Formula  Symmetry  System  Functional  Result
ZnInSbS  R3m  -  ML-r²SCAN  direction-averaged phonon thermal conductivity of the isotopically pure crystal at 300 K from the Boltzmann transport equation with r2SCAN 4.3 W/mK
Mg2NiWO6  R3, no. 146  at T = 300 K  ML-r2SCAN+U  phonon thermal conductivity of the isotopically pure crystal 7.3 W/mK
C14H12Cl2Te2  C2/c, no. 15  -  ML-r2SCAN+rVV10  direction-averaged phonon thermal conductivity of the isotopically pure crystal at 300 K from the Boltzmann transport equation with r2SCAN 1.44 W/mK
LiCa4LaMg2S8  C2/m, no. 12  at T = 300 K  ML-r²SCAN  phonon thermal conductivity of the isotopically pure crystal 2.49 W/mK
Y2Mg3Al2Zn4Se10S3  P3m1  at 300 K  ML-r²SCAN  phonon thermal conductivity of the isotopically pure crystal 6.2 W/mK
CaY2AlON3  P3m1, no. 156  temperature: 300  ML-r²SCAN  direction-averaged phonon thermal conductivity of the isotopically pure crystal at 300 K from the Boltzmann transport equation with r2SCAN 13.4 W/mK
YRhO3  Pnma  at 300 K  ML-r²SCAN  phonon thermal conductivity of the isotopically pure crystal 6.3 W/mK
MgZn3TeS3  Cm, no. 8  at T = 300 K  ML-r2SCAN+rVV10  phonon thermal conductivity of the isotopically pure crystal 11.5 W/mK